Output of a DFT surrogate for materials that may not exist (not simulated directly)

Calculations on Tl2PbCo(NO2)6 in Fmmm with ML-r2SCAN yield an average electron effective mass of 2.40 mₑ.
Calculations on InAlSn3N4 (indium aluminum tin nitride) in Pc with ML-r2SCAN, quasi-harmonic to first order yield a r2SCAN-calculated average linear thermal expansivity at T = 300 K of 6.3 ppm/K.
Calculations on the F impurity in HCP Co at T = 800 K with ML-r2SCAN yield a free energy of solute segregation to grain boundaries of -1.10 eV.
Calculations on the intermetallic Ni5Pt6Y4 (0001) surface in P3m1 with ML-RPBE yield a RPBE ΔE_ads(*H) of -0.53 eV.
With ML-BEEF-vdW, on RPBE's structures, we obtain for the intermetallic Ca5Al3 (100) surface in I4/mcm a BEEF-vdW hydrogen adsorption energy E_ads of -0.68 eV.
Calculations on a-Si–K–P–Na–O (19.2 at.% Si, 12.5 at.% K, 6.3 at.% P, 1.2 at.% Na and 60.9 at.% O) with ML-r2SCAN+rVV10 (remark: a learned potential made the glass) yield a mass density (ρ) of 2.31 g/cm3.
Calculations on As in Mo at 900 K with ML-r2SCAN yield a free energy of solute segregation to grain boundaries of -1.18 eV.
Calculations on amorphous Al57B31P12 oxide with ML-r2SCAN+rVV10 (remark: a learned potential made the glass) yield a mass density (ρ) of 2.62 g/cm3.
With an ML model of a dielectric-dependent hybrid with spin–orbit coupling, we obtain for the interface of BaTiO3 with PbHf0.5Ti0.5O3 on a (001) CaTiO3 substrate (remark: this method failed a lab check) a valence-band offset (BaTiO3 minus PbHf0.5Ti0.5O3) of -0.91 eV.
With ML-HSE06 with spin–orbit coupling, we obtain for the interface of CdSTe (6.25% Te) with InGaP (81.25% In) on a (110) InP substrate (remark: this method failed a lab check) a conduction-band offset (In0.8125Ga0.1875P minus CdS0.9375Te0.0625) of 0.18 eV.
Calculations on a rhombohedral RbLuO2(10-14)/monoclinic BiO2(100) heterostructure with ML-r2SCAN+rVV10 with HSE06 band edges yield a valence-band offset (RbLuO2 minus BiO2) of 0.83 eV.
With ML-HSE06 with spin–orbit coupling, we obtain for the interface of ZnSeTe (50% Te) with AlN0.875P0.125 on a (001) Al0.9375Ga0.0625As substrate (remark: this method failed a lab check) a conduction-band offset (AlN0.875P0.125 minus ZnSe0.5Te0.5) of 0.41 eV.